Approximate values from a learned model for real and hypothetical materials.

V<sub>6</sub>Li<sub>3</sub>Mo (P2<sub>1</sub>/m, monoclinic) / ML-PBEsol / shear modulus: 32.5 GPa
Ba<sub>3</sub>Sr<sub>4</sub>Zr<sub>2</sub>Sn<sub>6</sub>Os<sub>4</sub> (Immm, orthorhombic), (103) face / ML-r²SCAN / work function: 2.79 eV
Rb<sub>2</sub>O (111)/TaON (11-1) heterointerface / ML-r2SCAN+rVV10 with HSE06 band edges / valence offset (film less substrate): 2.32 eV
amorphous Si48Ge27Se25 / an ML model of a learned potential / density: 3.93 g/cm³